Learned estimates of DFT results for known or invented materials (not simulated directly)

Crystal; Space group; Functional; Bulk modulus [GPa]
BiGeTe3; P-31m; ML-GGA-PBEsol; 21.4
MnIrO3; R-3; ML-r²SCAN+U; 174
W2ReNb2Ta3; Fmm2, #42; ML-r²SCAN; 245
Sn2Cd8Li5Na5Sb6; P1, #1; ML-r²SCAN; 35.6
BeZn3S4; I-42m, #121; ML-r²SCAN; 83
Pt2BiAlO7; C2/c, #15; ML-r²SCAN+U; 180
ThSi3O8; C2/m, #12; ML-r²SCAN; 145
VNb2Ge2; P4/mbm; ML-r²SCAN; 170
CsCN7; P212121; ML-r²SCAN; 12.1
Bi2In3Sr2; C2/m, #12; ML-r²SCAN+rVV10; 36.6
MoBiO3; P21/c, #14; ML-r²SCAN+rVV10; 120
Al5Ni2Zr; I4/mmm, #139; ML-r²SCAN; 134